# Predictions of a model fitted to DFT for real and hypothetical materials (not first-principles results)

[ML-DFT-r2SCAN] In8Te (I4/mmm), neutral Te vacancy defect (Vac(Te)), μ_Te at the Te-rich limit: formation energy = 1.09 eV
[ML-DFT-r2SCAN] Ba2Fe3AgSi4 (P-4m2): estimated electronic band gap = 0.00 eV
[ML-r2SCAN+rVV10 with HSE06 band edges] cubic TiN (100) on a tetragonal Ba2CaWO6 (101) substrate (remark: this method failed a lab check): electron Schottky barrier = 0.48 eV
[ML-r2SCAN+U+rVV10] RbTl2V2GeCl12 (P312): hole effective mass = 5.7 mₑ